Approximate values: calculated results with some random noise added.

Next is Ir(111) deposited on Ti-terminated Ti5Si3(10−11) (Mn5Si3 type) (remark: this method failed its lab check), where approximate r2SCAN+rVV10 puts the work of separation (WoS) at about 4.73 J/m^2.
Approximate r2SCAN+rVV10 predicts the work of interfacial separation for cubic PbS(110) on antiperovskite K3AuO(110) to be 1.0 J/m^2.
The entry for fcc Cu(100) on tetragonal Sr2ZnN2(001) (remark: this method failed a lab check: work of separation) records the approximate r2SCAN+rVV10 work of interfacial separation as about 1.69 J/m^2.
Based on approximate r2SCAN+rVV10, the work of interfacial separation for P-62m TaN(11-20) on Pm-3m SrTiO3(100) (remark: this method failed a lab check: work of separation) is estimated at about 0.75 J/m^2.
The approximate r2SCAN+rVV10 value of the work of separation (WoS) for Re(0001) on RhSi(001) (FeSi structure) is 4.55 J/m^2.
This section concerns P3121 BeF2(10-11) on F-43m CdTe(110), whose work of interfacial separation in approximate r2SCAN+rVV10 is 0.6 J/m^2.
For orthorhombic LaGaO3(100) on α-SrTa2O6(100), the work of interfacial separation expected from approximate r2SCAN+rVV10 is about 2.7 J/m^2.
If you need the work of interfacial separation for Heusler Co2MnGe(110) on perovskite YScO3(001) (remark: this method failed a lab check: work of separation), approximate r2SCAN+rVV10 gives 2.08 J/m^2.
